Neural-network predictions.

We ran ML-HSE06 on WK$_{2}$O$_{4}$(010) surface in Pnma, No. 62 (from the bulk band edges) and found that its ionization potential (IP) is 7.91 eV.
When Mn$_{7}$Ba$_{9}$O$_{20}$ in C2/c, No. 15 is calculated with ML-DD-RSH-CAM, the predicted energy band gap is 4.06 eV.
We ran ML-r2SCAN on the Mo$_{3}$Cr/a-HfO$_{2}$ interface, with 7 O/nm² at the interface (remark: a learned potential made the glass; this method failed a lab check) and found that its effective metal work function is 4.35 eV.
We ran ML-r2SCAN on Li$_{3}$BS$_{3}$(11$\bar{1}$) surface in C2/c, No. 15 (from the bulk band edges) and found that its ionization potential (IP) is 5.60 eV.
We ran ML-r2SCAN on MoAl on amorphous ZrO2 (remark: a learned potential made the glass; this method failed a lab check) and found that its effective metal work function is 3.77 eV.
When Er$_{5}$Si$_{3}$/Si (110) is calculated with ML-r2SCAN with HSE06 band edges (remark: this method failed a lab check; 4f levels left out), the barrier height Φ$_{Bn}$ is 0.36 eV.
When AlSi$_{8}$As in Pmn2$_{1}$, No. 31 is calculated with ML-r2SCAN+rVV10, the shear modulus of elasticity is 62 GPa.
When Ge$_{0.1875}$Si$_{0.8125}$/Ge$_{0.125}$Si$_{0.875}$, (001) orientation, at the in-plane lattice constant of Si is calculated with ML-HSE06 + spin-orbit coupling (remark: this method failed a lab check), the conduction-band offset (Si$_{0.875}$Ge$_{0.125}$ minus Si$_{0.8125}$Ge$_{0.1875}$) is -0.02 eV.